Machine-learning estimates, not calculations

At the ML-HSE06 level, F on O's site next to Sb on Zn's site in wurtzite ZnO shows a neutral binding energy of 0.24 eV.
At the surrogate HSE06 level, substitutional Ti on the Ga site immediately neighbouring interstitial Cr in beta-Ga2O3 in C2/m (remark: shallow levels aren't counted) shows a transition level for +3/+2 relative to the VBM of 2.42 eV.
At the surrogate HSE06 level, a N atom occupying an O site paired with an extra, interstitial Co atom in α-Al2O3 in R-3c (remark: shallow levels aren't counted) shows a ε(+2/+1) − E_V of 2.16 eV.
At the ML-predicted HSE level, vanadium in an interstitial position paired with an oxygen vacancy in fluorite CeO<sub>2</sub> (remark: shallow levels aren't counted) shows a double donor level (+2/+1) above E<sub>v</sub> of 2.62 eV.